Surrogate-model predictions

ML-predicted HSE predicts that Lu on C's site next to interstitial F in 4H-SiC [P63mc] (remark: shallow levels aren't counted) has a (1+/0) CTL above the VBM of 1.25 eV.
estimated HSE predicts that the K_Zr–Ba_Zr pair in baddeleyite (ZrO2) has an association energy (Ba_Zr^{2-} + K_Zr^{3-} -> (Ba_Zr-K_Zr)^{5-}, positive = bound) of -0.38 eV.
estimated r²SCAN predicts that interstitial Sn (Sn_i) diffusion in ZnTe (zinc telluride) (2- charge state) has a migration barrier of 0.94 eV.
ML-HSE gives Ag on Si's site next to interstitial Cu in diamond cubic Si [Fd-3m] an association energy (EF at the VBM, positive = bound) of 0.45 eV.
surrogate HSE predicts that Sc on Ga's site next to interstitial F in InGaZnO4 [P2/m] (an ordered alloy) has an association energy (EF at the CBM, positive = bound) of 0.49 eV.
surrogate HSE gives Mn on Si's site next to S on O's site in HfSiO4 [I41/amd] (remark: shallow levels aren't counted) a (1−/2−) CTL above the VBM of 4.31 eV.
ML-predicted HSE predicts that the V_N–K_Al pair in AlN (aluminum nitride) has an association energy (K_Al^{2-} + V_N^{1+} -> (K_Al-V_N)^{1-}, positive = bound) of 3.12 eV.
ML-HSE gives the O_In–Mo_In pair in cubic In2O3 (remark: shallow levels aren't counted) a (1+/0) CTL below the CBM of 0.17 eV.